{"formula": "Al10Ni6O23Zn2", "sg": "No. 148", "xc": "ML-r2SCAN meta-GGA", "ε_elec from r2SCAN": 3.74}
{"formula": "tetragonal CuMnAs (110) contact to hexagonal BeO (11-20)", "xc": "ML-r2SCAN+rVV10 with HSE06 band edges", "remark": "this method failed a lab check", "barrier height Φ_Bn [eV]": 4.80}
{"formula": "ScTi2Al3", "sg": "Cmmm", "xc": "ML-r2SCAN meta-GGA", "modulus of elasticity in shear [GPa]": 67}
{"formula": "rhombohedral Cr2O3 (0001)/trigonal CaCd2As2 (0001) heterojunction", "xc": "ML-r2SCAN+rVV10 with HSE06 band edges", "barrier height for holes going from Cr2O3 to CaCd2As2 [eV]": -2.22}
{"formula": "amorphous Ag53Te47", "xc": "ML-r2SCAN+rVV10", "remark": "a learned potential made the glass", "Young's modulus E [GPa]": 35.1}
{"formula": "amorphous Zn50Ge42In8 oxide", "xc": "ML-r2SCAN+rVV10", "remark": "a learned potential made the glass", "energy of formation [eV atom⁻¹]": -1.68}
{"formula": "GeO5PaTl", "sg": "No. 15", "xc": "ML-r2SCAN meta-GGA", "predicted E_g [eV]": 3.04}
{"formula": "amorphous SiO2/HfO2 with a dipole layer of Rb oxide (10.9×10¹⁴ cations/cm²)", "xc": "ML-r2SCAN meta-GGA", "remark": "a learned potential made the glass; this method failed a lab check; the HfO2 is largely crystalline", "change in threshold voltage [V]": -2.192}
{"formula": "amorphous Al2O3-SnO2-In2O3-ZnO (28.6 mol% Al2O3, 27.1 mol% ZnO and 14.3 mol% In2O3, balance SnO2)", "xc": "ML-r2SCAN+rVV10", "remark": "a learned potential made the glass", "density (d) [g/cm^3]": 5.25}
{"formula": "ZnSnAsP", "sg": "I212121", "case": "C on P's site", "xc": "ML-HSE06 hybrid DFT", "remark": "further charges may be stable", "charge-state transition level (0/1-) referenced to the VBM [eV]": 0.01}
{"formula": "Bi2O7Ti2", "sg": "No. 76", "case": "Ni_Ti, in the growth that favours it most", "xc": "ML-r2SCAN with HSE06 band edges", "remark": "further charges may be stable", "defect formation energy E^f for a mid-gap Fermi level [eV]": 0.14}
{"formula": "face-centered cubic Pd", "case": "dilute solid solution of rhodium", "xc": "ML-r2SCAN meta-GGA", "ΔH_sol (elemental solute reference) [eV]": 0.22}
{"formula": "Cu2O4W", "sg": "No. 2", "case": "H_i", "xc": "ML-DD-RSH-CAM", "remark": "further charges may be stable", "charge-state transition level (1+/0) referenced to the VBM [eV]": 1.81}
{"formula": "S5SeTa2W", "sg": "No. 8", "xc": "ML-r2SCAN+rVV10", "predicted E_g [eV]": 0.00}
{"formula": "CaGe2O5", "sg": "No. 2", "case": "Co_Ge", "xc": "ML-r2SCAN with HSE06 band edges", "remark": "further charges may be stable", "charge-state transition level (0/1-) referenced to the VBM [eV]": 2.24}
{"formula": "La3Al13Zn2Co3", "sg": "P-1", "xc": "ML-r2SCAN+rVV10", "predicted E_g [eV]": 0.00}
{"formula": "CaCu3Pd2", "sg": "No. 65", "xc": "ML-r2SCAN meta-GGA", "modulus of elasticity in shear [GPa]": 48.8}
{"formula": "(11-2) M-fergusonite NbO4Tb surface", "xc": "an ML model of the study of adsorption in HSE06+D4 (starting from r2SCAN's structures)", "ΔE_ads(OH) at the HSE06-D4 level [eV]": 1.54}
{"formula": "Ba3Bi2", "sg": "Pnma", "case": "(101) surface", "xc": "ML-RPBE", "H adsorption energy (RPBE) [eV]": -0.08}
{"formula": "P6/mmm ThNi2(10-10) on Fd-3m Ge(100)", "xc": "ML-r2SCAN+rVV10 with HSE06 band edges", "remark": "this method failed a lab check", "barrier height Φ_Bn [eV]": 0.58}
{"formula": "KS8Sb5", "sg": "No. 8", "xc": "ML-HSE06 hybrid DFT", "predicted E_g [eV]": 1.87}
{"formula": "F-43m ZnS(110) on P63/mmc WSe2(0001)", "xc": "ML-r2SCAN+rVV10 with HSE06 band edges", "barrier height for holes going from ZnS to WSe2 [eV]": -1.64}
{"formula": "Ba2Li2Mg3Rh2Sr5", "sg": "No. 191", "xc": "ML-r2SCAN meta-GGA", "modulus of elasticity in shear [GPa]": 9.6}
{"formula": "Cr3NZr3", "sg": "No. 227", "case": "V_N[0], N-rich", "xc": "ML-r2SCAN meta-GGA", "energy of formation [eV]": 4.16}
{"formula": "MoS2 monolayer channel with an a-ScYO3 dielectric", "xc": "ML-r2SCAN with hybrid band edges", "remark": "a learned potential made the glass; this method failed a lab check", "conduction band offset (ScYO3 minus MoS2) [eV]": 3.32}
{"formula": "Ca6Ga8Nb3Rh19Si3", "sg": "No. 44", "xc": "ML-r2SCAN meta-GGA", "modulus of elasticity in shear [GPa]": 69}
{"formula": "N3Sc2Y", "sg": "No. 164", "case": "C_N", "xc": "ML-HSE06 hybrid DFT", "remark": "further charges may be stable", "charge-state transition level (1+/0) referenced to the VBM [eV]": 0.16}
{"formula": "As2Te5Ti2", "sg": "No. 164", "xc": "ML-GW (G0W0 from HSE06)", "predicted E_g [eV]": 0.39}
{"formula": "Al2Cd3Se6", "sg": "No. 146", "xc": "ML-r2SCAN meta-GGA", "direction-averaged phonon thermal conductivity of the isotopically pure crystal at 300 K from the Boltzmann transport equation with r2SCAN [W m⁻¹ K⁻¹]": 2.54}
{"formula": "Al4CaO7", "sg": "No. 1", "case": "Li_Al", "xc": "ML-r2SCAN with HSE06 band edges", "remark": "further charges may be stable", "charge-state transition level (0/1-) referenced to the VBM [eV]": 1.80}
{"formula": "Cu5Ga8Pd5Sc", "sg": "No. 6", "xc": "ML-r2SCAN meta-GGA", "unscreened plasma frequency [eV]": 4.83}
{"formula": "Co(0001) on MoSi2(101) (molybdenum disilicide structure)", "xc": "ML-r2SCAN+rVV10", "remark": "this method failed a lab check", "interfacial cleavage energy [J/m^2]": 4.09}